Machine-learning estimates for known or invented materials

crystal & symmetry & functional & transverse sound speed [km/s] \\
\hline
Lu2 Pu8 Si5 & P3$_1$21, trigonal & ML-DFT (r2SCAN) & 1.88 \\
Sb1 Se4 Sn1 & C2/m, monoclinic & ML-r2SCAN+rVV10 & 1.68 \\
Al1 Au1 In1 Y1 & F$\bar{4}$3m, cubic & ML-DFT (r2SCAN) & 1.74 \\
Ba1 Sr4 Zn1 & P4/mmm, tetragonal & ML-DFT (r2SCAN) & 1.65 \\